A fitted model's guesses for known or invented materials:

ML-r2SCAN+rVV10 with HSE06 band edges predicts that a hexagonal LaCu2(10-11) contact to tetragonal SnO(001) (remark: this method failed a lab check) has an n-type Schottky barrier of -0.2 eV. ML-r2SCAN+rVV10 with HSE06 band edges predicts that a bcc Cs(100) contact to bixbyite Lu2O3(110) (remark: this method failed a lab check) has an n-type Schottky barrier of 1.2 eV. ML-r2SCAN+rVV10 with HSE06 band edges gives a cubic NiAl(110) contact to wurtz-stannite Cu2MgSiSe4(010) (remark: this method failed a lab check) an n-type Schottky barrier of 1.0 eV. ML-r2SCAN+rVV10 with HSE06 band edges gives a face-centered cubic Al(111) contact to cubic BeSe(110) (remark: this method failed a lab check) an n-type Schottky barrier of 1.4 eV. ML-r2SCAN+rVV10 with HSE06 band edges predicts that an orthorhombic FeAl6(001) contact to tetragonal InGaP2(100) [zincblende (110)] (remark: this method failed a lab check) has an n-type Schottky barrier of 0.9 eV. ML-r2SCAN+rVV10 with HSE06 band edges predicts that a cementite-type Cr3C(010) contact to hexagonal BeO(11-20) (remark: this method failed a lab check) has an n-type Schottky barrier of 4.6 eV. ML-r2SCAN+rVV10 with HSE06 band edges gives a cubic Sc3InN(110) contact to orthorhombic LaBO3(011) (remark: this method failed a lab check) an n-type Schottky barrier of 1.5 eV. ML-r2SCAN+rVV10 with HSE06 band edges gives a β-Ta2N(11-2-1) contact to monoclinic GeS2(001) (remark: this method failed a lab check) an n-type Schottky barrier of 1.8 eV. ML-r2SCAN+rVV10 with HSE06 band edges gives Fm-3m ZrC(100) on Fm-3m PbF2(110) (remark: this method failed a lab check) an n-type Schottky barrier of 1.7 eV. ML-r2SCAN+rVV10 with HSE06 band edges gives a cubic NiAl(111) contact to trigonal Sm2O2S(0001) (remark: this method failed a lab check; 4f levels left out) an n-type Schottky barrier of 1.1 eV. ML-r2SCAN+rVV10 with HSE06 band edges gives a fcc Ni(110) contact to cubic PbTe(100), fit 2 (remark: this method failed a lab check) an n-type Schottky barrier of -0.2 eV. ML-r2SCAN+rVV10 with HSE06 band edges predicts that a face-centered cubic Pd(111) contact to cubic SrS(100) (remark: this method failed a lab check) has an n-type Schottky barrier of 1.3 eV. ML-r2SCAN+rVV10 with HSE06 band edges predicts that Fm-3m LuS(100) on Pnma YF3(010) (remark: this method failed a lab check) has an n-type Schottky barrier of 2.0 eV. ML-r2SCAN+rVV10 with HSE06 band edges predicts that Fm-3m Al(111) on Fd-3m ZnGa2O4(100) (remark: this method failed a lab check) has an n-type Schottky barrier of 0.4 eV. ML-r2SCAN+rVV10 with HSE06 band edges predicts that P21/m TaSe3(10-1) on Pmn21 AgCd2GaS4(010) (remark: this method failed a lab check) has an n-type Schottky barrier of 1.0 eV. ML-r2SCAN+rVV10 with HSE06 band edges gives an orthorhombic Nb3B4(001) contact to cubic NaBr(100), fit 2 (remark: this method failed a lab check) an n-type Schottky barrier of 0.6 eV. ML-r2SCAN+rVV10 with HSE06 band edges predicts that an orthorhombic Ti6Ge5(110) contact to monoclinic Zn2V2O7(110) (remark: this method failed a lab check) has an n-type Schottky barrier of 0.3 eV. ML-r2SCAN+rVV10 with HSE06 band edges predicts that P4/mmm MnIr(110) on P43212 SiO2(001) (remark: this method failed a lab check) has an n-type Schottky barrier of 3.8 eV. ML-r2SCAN+rVV10 with HSE06 band edges predicts that Fm-3m HfN(100) on Pmc21 AlGaN2(010) [wurtzite (10-10)] (remark: this method failed a lab check) has an n-type Schottky barrier of 1.8 eV. ML-r2SCAN+rVV10 with HSE06 band edges predicts that a hexagonal MgB2(10-11) contact to orthorhombic TcP3(100) (remark: this method failed a lab check) has an n-type Schottky barrier of 0.2 eV. ML-r2SCAN+rVV10 with HSE06 band edges gives a cubic TiN(100) contact to 1:2 ordered perovskite Ba3MgNb2O9(11-20) (remark: this method failed a lab check) an n-type Schottky barrier of 0.1 eV. ML-r2SCAN+rVV10 with HSE06 band edges predicts that a MAX-phase V2GaC(0001) contact to tetragonal Ba2TiSi2O8(100) (remark: this method failed a lab check) has an n-type Schottky barrier of 1.2 eV. ML-r2SCAN+rVV10 with HSE06 band edges predicts that a TaN(10-11) [P-62m] contact to triclinic HfZrO4(101) [baddeleyite (-101)] (remark: this method failed a lab check) has an n-type Schottky barrier of 1.2 eV. ML-r2SCAN+rVV10 with HSE06 band edges gives a hexagonal YCu5(10-10) contact to trirutile MgSb2O6(101) (remark: this method failed a lab check) an n-type Schottky barrier of -0.3 eV. ML-r2SCAN+rVV10 with HSE06 band edges gives a CrB-type TaB(010) contact to monoclinic MgMoO4(110) (remark: this method failed a lab check) an n-type Schottky barrier of 0.9 eV. ML-r2SCAN+rVV10 with HSE06 band edges gives a 3C-Ag(110) contact to rhombohedral ZnSnF6(01-12) (remark: this method failed a lab check) an n-type Schottky barrier of 0.0 eV. ML-r2SCAN+rVV10 with HSE06 band edges predicts that Pm-3m ScPt3(100) on R-3c GaF3(0001) (remark: this method failed a lab check) has an n-type Schottky barrier of 1.6 eV. ML-r2SCAN+rVV10 with HSE06 band edges predicts that an orthorhombic Ag3Sn(100) contact to hexagonal InN(11-20) (remark: this method failed a lab check) has an n-type Schottky barrier of -0.7 eV. ML-r2SCAN+rVV10 with HSE06 band edges predicts that Fm-3m Au(111) on Cmc21 K2S3(010) (remark: this method failed a lab check) has an n-type Schottky barrier of 1.0 eV. ML-r2SCAN+rVV10 with HSE06 band edges gives a bct In(110) contact to tetragonal InGaSb2(112) [zincblende (110)] (remark: this method failed a lab check) an n-type Schottky barrier of 0.1 eV. ML-r2SCAN+rVV10 with HSE06 band edges gives a 3C-Ag(110) contact to orthorhombic Gd3GaO6(110) (remark: this method failed a lab check; 4f levels left out) an n-type Schottky barrier of 2.2 eV. ML-r2SCAN+rVV10 with HSE06 band edges predicts that a cubic Ca(110) contact to rhombohedral RhF3(10-14) (remark: this method failed a lab check) has an n-type Schottky barrier of 1.1 eV.